Estimates, from a fitted model

Columns: ML-estimated bandgap [eV]; ML-estimated indentation hardness [gigapascals]; ML-estimated mean atomic volume [Å³]; ML-estimated total thermal conductivity [W/(m K)]
Cu0.22Bi2Se2.25O0.75: 0.64 1.29 24.8 0.62
Ca8Fe10B12O41: 2.4 7.6 10.62 6.7
CaS0.94F0.06: 4.6 2.60 22.7 10.6
Zr0.95Hf0.05Te3O8: 4.2 4.03 15.03 1.47
SnS0.8Se1.2: 1.5 1.68 24.7 4.06
monoclinic Ba3W2O7 (Cc, no. 9): 1.0 7.6 15.08 2.48
TmP2BiO8: 4.4 5.8 12.94 2.06
cubic Ba0.1Sn0.9Te (Fm-3m, no. 225): 0.28 0.64 32.7 1.61
Rb0.99Cs0.01BS2: 3.6 1.36 26.8 1.53
Te3As: 0.69 0.99 30.7 1.04
hexagonal Na3Bi0.95P0.05 (P6_3/mmc, no. 194): 0.20 1.00 30.7 1.33
CdCu3(SeCl2)2: 2.1 1.20 22.3 0.97
AgSb(PSe3)2: 1.7 1.28 25.2 1.20
Si(SnSe2)2: 1.6 1.19 27.0 0.73
Gd2O2C0.95Ge0.05N2: 4.3 6.2 14.46 5.6
TbCr0.99Fe0.01O3: 3.1 13.2 11.02 4.22
Ag1.95Cu0.05Se: 0.39 0.394 20.3 0.290
Na4Ti3GePdO12: 2.5 5.4 11.72 1.88
CsSmHgTe3: 1.7 1.11 37.3 0.51
CsNaTe: 2.8 0.67 40.0 0.72
Rb2AgVBr6: 1.8 1.08 30.7 0.51
AlScP14: 1.1 6.0 19.77 4.20
P0.9Ta2.1BiPb3Se12: 1.1 1.41 26.3 0.460
In3Sb2P: 0.33 3.20 31.0 5.5